# ML estimates for materials that may not exist

Q: What does ML-DFT-HSE06 give for the (20-21) surface of Ca3Pb2Si3O11 in P3, trigonal (from the bulk band edges)?
A: The valence band maximum below the vacuum level is 6.58 eV.

Task: estimate the ML-r2SCAN+rVV10 result for amorphous La–Sr–O–N (25.5 at.% La, 23.5 at.% Sr, 29.6 at.% O and 21.4 at.% N) (remark: a learned potential made the glass).
Answer: Young modulus 52.5 GPa

Task: estimate the ML-r2SCAN with HSE06 band edges result for a H vacancy defect (VH) in KZn2(HPO4)(PO4) in P-1, triclinic (remark: further charges may be stable).
Answer: acceptor ionization energy (0/−1) 1.85 eV

Task: estimate the ML-DFT-r2SCAN result for intermetallic UCoAl in P-62m, hexagonal.
Answer: bare plasma frequency ωpl 1.85 eV